Learned estimates of DFT results (not first-principles results):

We ran an ML model of a dielectric-dependent hybrid+SOC on a β-Al$_{1.5}$In$_{0.5}$O$_3$/β-AlGaO$_3$ heterostructure, (001) orientation, at the in-plane lattice constant of β-Al$_{0.75}$Ga$_{1.25}$O$_3$ (remark: this method failed a lab check) and found that its hole barrier from the first layer into the second is -0.04 eV.
When Li$_2$SiAg$_2$S$_4$ in I$\bar{4}$2m is calculated with ML-DFT-r2SCAN, the hole mass is 1.07 m_e.
When Pu$_2$CeNa$_3$S$_6$ in C2/m is calculated with ML-r2SCAN+rVV10, the energy of formation is -2.00 eV/atom.
We ran ML-DFT-r2SCAN on Al2TiO5 in Cc (at 300 K) and found that its isotopically pure lattice thermal conductivity is 10.9 W/(m K).
We ran ML-DFT-r2SCAN on ordered K$_{0.6}$Rb$_{0.4}$MgCuS$_2$ in P2/c and found that its predicted band gap is 2.20 eV.
When an AlZn$_2$Ca$_5$(101) slab in I4/mcm is calculated with ML-DFT-r2SCAN, the work function is 2.78 eV.
When a β-AlIn$_{0.5}$Ga$_{0.5}$O$_3$/β-In$_{0.25}$Ga$_{1.75}$O$_3$ heterostructure, (010) orientation, at the in-plane lattice constant of β-Al$_{1.25}$Ga$_{0.75}$O$_3$ is calculated with an ML model of a dielectric-dependent hybrid+SOC (remark: this method failed a lab check), the electron barrier from the first layer into the second is -0.22 eV.
When AlAs0.4375Sb0.5625/Hg0.4375Cd0.5625S on InP(001) is calculated with ML-HSE06+SOC (remark: this method failed a lab check), the hole barrier from the first layer into the second is 1.08 eV.
When a TiZn$_3$/InP(110) stack is calculated with ML-DFT-r2SCAN, the interface energy is 0.47 J/m².
When a lead-on-thallium substitution in LiCd$_2$TlS$_4$ in I$\bar{4}$2m is calculated with ML-DFT-HSE06 (remark: further charges may be stable), the transition level above valence band (+1/0) is 1.71 eV.
When an oxygen interstitial in NiSeGa$_2$O$_6$ in R$\bar{3}$ (under the most favorable growth conditions for the defect) is calculated with ML-r2SCAN with HSE06 band edges (remark: further charges may be stable), the formation energy with Fermi level in mid gap is 2.53 eV.
We ran ML-r2SCAN+rVV10 on Sr$_6$As$_2$PN in P2$_1$/c and found that its shear modulus is 22.3 GPa.
We ran ML-DFT-r2SCAN on Rh$_2$NbTi in Immm and found that its plasma frequency is 5.04 eV.
We ran ML-HSE06 on a learned potential's paths on magnesium diffusion via vacancies in Mg$_4$SeO$_3$ in P$\bar{4}$3m (ion charge: 2, path: the easiest) and found that its migration barrier is 0.84 eV.
When a LaAlO$_3$/LaScO$_3$ heterostructure, (001) orientation, at the in-plane lattice constant of KTaO$_3$ is calculated with an ML model of a dielectric-dependent hybrid+SOC (remark: this method failed a lab check), the electron barrier from the first layer into the second is 0.90 eV.
When a La$_4$Tb(001) slab in Imma is calculated with ML-DFT-r2SCAN, the work function is 2.93 eV.
When MnCa$_2$NaCl$_8$ in P2$_1$/c is calculated with ML-DFT-HSE06, the predicted band gap is 2.28 eV.
We ran ML-DFT-r2SCAN on a W$_5$Si$_3$/diamond(110) stack and found that its interface energy is 3.92 J/m².
We ran ML-DFT-r2SCAN on amorphous Si49Al23Mg20Ca8 oxynitride with 54% N (remark: a learned potential made the glass) and found that its static dielectric constant is 9.3.
When Ga$_3$In$_2$Y$_3$O$_{12}$ garnet is calculated with ML-DFT-r2SCAN, the bulk modulus is 164 GPa.
We ran ML-r2SCAN+U on Ba2VRuO6 in #146 (T/K = 300) and found that its isotopically pure lattice thermal conductivity is 3.5 W/(m K).
When Mg$_{11}$Cu$_2$S$_{12}$ in R$\bar{3}$m is calculated with ML-DFT-r2SCAN, the shear modulus is 52 GPa.
We ran ML-r2SCAN+rVV10 with HSE06 band edges on an indium-on-cadmium substitution in CaCd$_7$O$_8$ in F$\bar{4}$3m (remark: further charges may be stable) and found that its transition level above valence band (+1/0) is 1.48 eV.
When an AlO$_2$H$_2$Cl(101) slab in P2$_1$/m is calculated with ML-r2SCAN+rVV10, the ionization energy is 7.68 eV.
We ran ML-r2SCAN+rVV10 on KPO$_3$NH$_3$ (monopotassium phosphoramidate) in P2$_1$/c and found that its mean electron mass is 0.52 m_e.
When RhSi on Cd2SeTe(110) is calculated with ML-r2SCAN with HSE06 band edges (remark: this method failed a lab check), the electron barrier is -0.06 eV.
When amorphous Zr-Ta-Hf-Si-O (cation ratio Zr:Ta:Hf:Si = 52:23:18:7) is calculated with ML-r2SCAN+rVV10 (remark: a learned potential made the glass), the formation energy is -3.46 eV/atom.
When La5Sn3O in P63/mcm is calculated with ML-DFT-r2SCAN, the plasma frequency is 1.37 eV.
We ran ML-r2SCAN+rVV10 on C8H10N4OS2 in P21 and found that its predicted band gap is 2.87 eV.
We ran ML-DFT-HSE06 on Zn$_{11}$Cu$_2$O$_{13}$ in C2/m and found that its electronic permittivity is 4.31.
We ran ML-DFT-r2SCAN on Sn$_3$W on top of amorphous ZrO$_2$ (remark: a learned potential made the glass; this method failed a lab check) and found that its effective work function is 4.28 eV.
When a BiNa$_2$AsTe$_4$(001) slab in P2/m is calculated with ML-DFT-r2SCAN, the surface energy is 0.27 J/m2.